- SiNi3Ir2 (space group Pmc21): ML-r2SCAN meta-GGA lowest free-carrier plasma energy 2.2 eV
- Al2In21GaBi6 (space group P2/c): ML-r2SCAN+rVV10 lowest free-carrier plasma energy 3.9 eV
- scandium zinc boride Sc5Zn2B2 (space group Cmce): ML-r2SCAN meta-GGA lowest free-carrier plasma energy 1.6 eV
- CoGa2Ru3 (space group C2/m): ML-r2SCAN meta-GGA lowest free-carrier plasma energy 2.9 eV
- lanthanum gallium arsenide LaGaAs (space group C2/m): ML-r2SCAN+rVV10 lowest free-carrier plasma energy 2.2 eV
- lithium cadmium chloride LiCd5Cl12 (space group C2/m): ML-r2SCAN+U+rVV10 lowest free-carrier plasma energy 0.6 eV
- intermetallic Ca4PdSn8 (space group Pmm2): ML-r2SCAN meta-GGA lowest free-carrier plasma energy 2.5 eV
- intermetallic Zr5CoZn6 (space group Cmmm): ML-r2SCAN meta-GGA lowest free-carrier plasma energy 1.5 eV
- cobalt aluminum silicide Co3AlSi5 (space group C2/c): ML-r2SCAN meta-GGA lowest free-carrier plasma energy 4.9 eV
- intermetallic Th3Cu2Nb9 (space group Immm): ML-r2SCAN meta-GGA lowest free-carrier plasma energy 2.8 eV
- indium tungsten silicide In2WSi (space group P4/mmm): ML-r2SCAN meta-GGA lowest free-carrier plasma energy 3.8 eV
- intermetallic Mg2Hf3Rh (space group R-3m): ML-r2SCAN meta-GGA lowest free-carrier plasma energy 2.7 eV
- Sr15LaTb2Mg6In12 (space group Cmmm): ML-r2SCAN meta-GGA lowest free-carrier plasma energy 1.3 eV
- Li7IrB4 (space group P-1): ML-r2SCAN meta-GGA lowest free-carrier plasma energy 1.7 eV
- molybdenum germanide Mo2Ge3 (space group I4/mmm): ML-r2SCAN meta-GGA lowest free-carrier plasma energy 2.2 eV
- La2Co9Mo3Se12S4 (space group I-4): ML-r2SCAN meta-GGA lowest free-carrier plasma energy 0.2 eV